Task: estimate the ML-r2SCAN+rVV10 result for LiTlPuBr6 (P-31c).
Answer: c-axis hole effective mass 0.99 m_e

Task: estimate the ML-r2SCAN result for TaHf₃C₄ (Cmmm, no. 65).
Answer: lowest plasma frequency ωp 5.42 eV

Task: estimate the ML-r2SCAN+rVV10 with HSE06 band edges result for Pnma BaCl2(100) on Fm-3m SnF3(100).
Answer: band offset CBM(film) − CBM(substrate) 2.22 eV

Q: What does ML-r2SCAN+rVV10 give for ScZnS₂ (Im3̄m, no. 229)?
A: The predicted band-gap energy (incl. SOC) is 0.00 eV.

Task: estimate the ML-r2SCAN + spin-orbit coupling result for Fe₁₄Zn₆Ta₆H₆O₄₅ (I4̄2m, no. 121).
Answer: energy separation of the spin-split valence bands 0.01 meV

Q: What does ML-r2SCAN+rVV10 give for AuRbO (R3̄, no. 148)?
A: The average phonon wavenumber is 191 cm⁻¹.

Task: estimate the ML-r2SCAN+U result for Ba3SrCe2W2O8 (P4mm).
Answer: maximum plasma frequency 2.10 eV

Q: What does ML-r2SCAN give for Ga₅PtHf (P4/mmm, no. 123)?
A: The square root of the mean-square Fermi velocity is 8.2 ×10⁵ m/s.

Q: What does ML-r2SCAN give for Rh₃NiSc₄ (P4/mmm, no. 123)?
A: The CIELAB lightness L* is 70.3.

Task: estimate the ML-r2SCAN result for Y9Zn2Si4Pt3Rh6 (Cmm2).
Answer: V/N 19.2 Å³/atom

Q: What does ML-r2SCAN give for SbNi₄Pt₄ (I4/mmm, no. 139)?
A: The CIELAB lightness L* is 84.3.

Q: What does ML-r2SCAN give for CuPtRh₆ (C2/m, no. 12)?
A: The minimum unscreened plasma energy over polarizations is 3.88 eV.

Task: estimate the ML-r2SCAN result for Mn₄Sr₃Si₄ (Immm, no. 71).
Answer: width of the hyperbolic frequency range 0.000 eV

Task: estimate the ML-r2SCAN with HSE06 band edges result for Pb at the Bi position (Pb_Bi) in PdKBiSe₃ (P2₁2₁2₁, no. 19) (in the growth that favours it most) (remark: further charges may be stable).
Answer: formation energy (charge 0, Fermi level at VBM) 0.69 eV

Q: What does ML-r2SCAN give for TiCa₂N₃ (C2/c, no. 15)?
A: The specific isochoric heat capacity cv at T = 298 K is 0.687 kJ/(kg K).

Q: What does ML-r2SCAN+U shifted to the HSE06 gap give for CuGeSiO₅ (P2₁/m, no. 11)?
A: The Abbe no. is 44.7.

Task: estimate the ML-r2SCAN result for Al₂Nb₂Ti₃ (C2/m, no. 12).
Answer: D(EF) 0.78 per eV per atom

Task: estimate the ML-r2SCAN result for Sr₈ZnSi₃Ge₁₂Pt₁₆ (P4̄m2, no. 115).
Answer: volume-specific absorption cross-section σ_abs/V of a small sphere in H₂O (400–700 nm) 26.6 μm²/μm³

Q: What does ML-r2SCAN give for Li₃Ag₅Br₈ (R3̄m, no. 166)?
A: The me* (∥ ab) is 0.29 m_e.

Q: What does ML-r2SCAN+U and HSE06 give for TaCrSr₂O₆ (I4/m, no. 87)?
A: The birefringence magnitude is 0.008.

Q: What does ML-r2SCAN+U give for Ga₂Mn₃Si₃O₁₂ (C2, no. 5)?
A: The c-axis electron effective mass is 0.42 m_e.

Q: What does ML-r2SCAN give for La3Mg4Al4 (I-43m)?
A: The imaginary part of the interband dielectric function at 2 eV is 25.1.

Q: What does ML-r2SCAN give for AuCoSr₂C (P4/mmm, no. 123)?
A: The 633 nm reflectance is 43.0 %.

Task: estimate the ML-r2SCAN result for Sn₂MgCa₂Li₄N₆ (C2/m, no. 12) (at 300 K).
Answer: phonon frequency at which cumulative κ_lat reaches 50% of the total 69.8 cm⁻¹